# Values estimated by a neural network (not first-principles results)

- tetragonal Ba3CaO9Pt2 [P4]: ML-r2SCAN meta-GGA predicted band gap 0.00 eV
- TiCu3Al [Cmcm]: ML-r2SCAN meta-GGA predicted band gap 0.00 eV
- Sm2MgSiO6 [P21/c]: ML-r2SCAN meta-GGA (remark: 4f levels left out) predicted band gap 5.36 eV
- Pb5Sn4 [Fdd2]: ML-optB86b-vdW predicted band gap 0.00 eV